Q: What does ML-hybrid DFT (HSE06) give for CaSrZn2O4 (I-42m)?
A: The estimated band gap is 3.48 eV.

Task: estimate the ML-DFT (r2SCAN) result for Zn8In9Co4Ni9 (R-3m).
Answer: estimated band gap 0.00 eV

Q: What does ML-r²SCAN+rVV10 give for Ru(10-10) on MgPd(110) (remark: this method failed a lab check)?
A: The work of separation is 3.36 J/m².

Task: estimate the ML-DFT (r2SCAN) result for Ni24Ag7Au49 (Amm2).
Answer: plasma frequency 4.00 eV

Q: What does ML-r²SCAN+rVV10 give for amorphous Si0.75Zr0.11La0.07B0.07O0.99N0.63 (remark: a learned potential made the glass)?
A: The Young's modulus is 117 GPa.

Task: estimate the ML-hybrid DFT (HSE06) result for amorphous Ge18As16Si66 (remark: a learned potential made the glass).
Answer: estimated gap without tail states 1.96 eV

Task: estimate the ML-DFT (r2SCAN) result for the Hf4Fe4Cu3Rh(110) surface (I4mm).
Answer: work function 4.34 eV

Q: What does ML-DFT (r2SCAN) give for the CaMg2N2(001) surface (Pnma)?
A: The ionization energy is 2.97 eV.